Surrogate-model predictions

crystal & theory & remark & work of separation [J/m²] \\
\hline
HoTl(100) (Pm-3m) grown on WSe2(0001) (P6_3/mmc) & estimated r²SCAN+rVV10 & this method failed a lab check: work of separation & 1.32 \\
Ti3AlN(110) (Pm-3m) grown on LaH2(110) (Fm-3m) & estimated r²SCAN+rVV10 & - & 2.43 \\